Predictions of a model fitted to DFT for real and hypothetical materials (not calculations).

Within ML-r2SCAN+rVV10, LaRu₂ (100)/zinc silicon arsenide (100) (remark: this method failed a lab check) is found to have a work of separation W_sep of 2.9 J/m2.

hexagonal cadmium selenide (112̄0)/magnesium bromide (0001) was studied in ML-r2SCAN+rVV10 (remark: this method failed a lab check), where its work of separation W_sep equals 0.2 J/m2.

Within ML-r2SCAN+rVV10, Nb₃Te (110)/cubic boron nitride (110) (remark: this method failed a lab check) is found to have a work of separation W_sep of 2.8 J/m2.

titanium diselenide (0001)/barium stannate (110), coincidence cell 2 was studied in ML-r2SCAN+rVV10 (remark: this method failed a lab check), where its work of separation W_sep equals 0.3 J/m2.